Rough figures, taken from calculations and perturbed at random

4H-SiC, Si replacing a C atom beside a Ge_Si substitution by approximate HSE06 (remark: Ge_Si–Si_C(+1) can rearrange into a lower defect; Ge_Si–Si_C(0) can rearrange into a lower defect) → +1/0 level, VBM-referenced 0.53 eV
m-HfO2, complex of Ti substituting for Hf and a H atom at an interstitial site by approximate HSE06 → CBM-referenced depth of ε(0/-2) 0.78 eV